Output of a DFT surrogate for materials that may not exist

## Ca4AgTa3Se12 in Im-3m
ML-r²SCAN results
transverse sound speed: 1.74 km/s